Formula & Symmetry & System & Functional & Remark & (+1/0) level relative to the valence band maximum [eV] \\
\hline
Sc2Te3 & C2/m & native scandium interstitial & ML-r2SCAN with HSE06 band edges & further charges may be stable & 0.55 \\
wurtzite-derived Mg2PN3 & - & vacancy on the nitrogen sublattice & ML-HSE06 & further charges may be stable & 3.36 \\
CdGa4As4S & R3m & P on Ga's site & ML-DD-RSH-CAM & further charges may be stable & 1.12 \\
InY3As4 & P-43m & native arsenic interstitial & ML-r2SCAN with HSE06 band edges & further charges may be stable & 0.67 \\
Rb2GaAs2 & P21/c & oxygen dopant on an arsenic site & ML-HSE06 & further charges may be stable & 0.81 \\
Y2MnO4 & Fd-3m & Y on Mn's site & ML-DD-RSH-CAM & further charges may be stable & 5.40 \\
YSbSe3 & P21/m & Te on Sb's site & ML-r2SCAN+rVV10 with HSE06 band edges & further charges may be stable & 0.58 \\
Ca3N2 & Pbcn & N vacancy & ML-r2SCAN with HSE06 band edges & further charges may be stable & 2.20 \\
orthorhombic CdP2 & - & nitrogen dopant on a phosphorus site & ML-r2SCAN with HSE06 band edges & further charges may be stable & 0.08 \\
C7H8N2O2 & P-1 & interstitial C & ML-HSE06 & further charges may be stable & 1.22 \\
BaAlF5 & P21/c & yttrium dopant on a barium site & ML-HSE06 & further charges may be stable & 8.53 \\
La2CuGaSe5 & Cmc21 & zirconium dopant on a lanthanum site & ML-r2SCAN+rVV10 with HSE06 band edges & further charges may be stable & 1.26 \\
Na5NpO6 & C2/m & fluorine dopant on an oxygen site & ML-HSE06 & further charges may be stable & 1.75 \\
Cu3Co9O16 & P-4 & hydrogen at an interstitial site & ML-HSE06 & further charges may be stable & 1.67 \\
Zn2SiO4 & Pnma & Ca on Zn's site & ML-DD-RSH-CAM & further charges may be stable & 1.70 \\
Mg2SnSiAs4 & I-4 & bismuth dopant on a tin site & ML-DD-RSH-CAM & further charges may be stable & 1.23 \\
ordered Sn0.875Ge0.125O2 & Immm & antimony dopant on a tin site & ML-HSE06 & further charges may be stable & 2.88 \\
Ba2InGaO5 & Imma & silicon dopant on a gallium site & ML-r2SCAN with HSE06 band edges & further charges may be stable & 2.89 \\
ZnSnO3 & R-3 & fluorine dopant on an oxygen site & ML-r2SCAN with HSE06 band edges & further charges may be stable & 3.34 \\
AlIn2As3 & F-43m & native arsenic interstitial & ML-r2SCAN+rVV10 with HSE06 band edges & further charges may be stable & 0.64 \\
ZnGaON & Pmc21 & oxygen-on-nitrogen antisite & ML-r2SCAN with HSE06 band edges & further charges may be stable & 2.48 \\
ScAl3O6 & C2/m & vacancy on the oxygen sublattice & ML-HSE06 & further charges may be stable & 3.78 \\
Ca3Y2O6 & I4/mmm & vacancy on the yttrium sublattice & ML-r2SCAN with HSE06 band edges & further charges may be stable & 0.87 \\
K2ZnO2 & Ibam & interstitial Zn & ML-r2SCAN with HSE06 band edges & further charges may be stable & 2.87 \\